Estimates, from a fitted model

For each compound: ML-estimated bandgap [electron-volts]; ML-estimated Debye temperature Θ_D [K]; ML-estimated static dielectric constant
As<sub>2</sub>SeO<sub>2</sub> is 2.5 222 16
Fdd2 Na<sub>2</sub>ZnSn<sub>1.5</sub>Ge<sub>0.5</sub>S<sub>6</sub> is 2.9 223 8
I4<sub>1</sub>/amd Cs<sub>4</sub>LaSbCl<sub>12</sub> is 3.6 137 6.2
NaSc(IO3)4 is 4.4 257 12
ZrP<sub>2</sub>S<sub>0.8</sub>Se<sub>5.2</sub> is 1.7 166 11
ordered Al<sub>0.5</sub>In<sub>1.5</sub>S<sub>3</sub> is 2.5 262 13
MnTeS is 1.2 258 20
Ba<sub>2</sub>InAl<sub>0.3</sub>Ga<sub>0.7</sub>Te<sub>5</sub> is 1.3 163 14
KSnAsO5 is 3.9 381 9
SrZn<sub>2</sub>Sb<sub>1.32</sub>As<sub>0.68</sub> is 0.26 232 21
Sr2Ca2N4O10 is 3.5 322 7.2
Cmcm Gd<sub>1.2</sub>Ce<sub>1.8</sub>VS<sub>7</sub> is 1.2 290 19
C2/c KBiTe2 is 0.49 160 32
In<sub>0.2</sub>Y<sub>1.8</sub>Te<sub>3</sub> is 0.9 207 19
K<sub>2</sub>PtI<sub>2</sub>Br<sub>4</sub> is 1.5 128 9
BaSe<sub>0.71</sub>O<sub>0.29</sub> is 3.1 190 14